Estimates, from a fitted model

Table. ML-estimated shear modulus [gigapascals].
Cu2Ga0.04Ge0.96Se3 (Imm2) 22.2
ErCoGa5 (P4/mmm) 59
Ca2ZrGeS6 26.1
SnN 64
TbRuTaO6 72
Mn2.43Fe0.47Ca0.12Al0.396In1.584Si3O12 70
SrMn0.96Fe0.04O2.979 76
Ta0.9Zr0.1C0.94 220